Task: estimate the ML-DFT-r2SCAN result for the (0001) face of MnIr4Al2Ge in R-3m.
Answer: workfunction 4.90 eV

Q: What does ML-r²SCAN+rVV10 give for Si-Ti-O glass (cation ratio Si:Ti = 89:11) (remark: a learned potential made the glass)?
A: The Young's modulus E is 64 GPa.

Q: What does ML-r²SCAN+rVV10 give for amorphous Ge26Te46Se28 (remark: a learned potential made the glass)?
A: The formation energy is -0.04 eV/atom.

Task: estimate the ML-DFT-HSE06 result for the (017) face of Ba2Gd(BO3)2Cl in P21/m (from the bulk band edges).
Answer: valence band maximum below the vacuum level 6.36 eV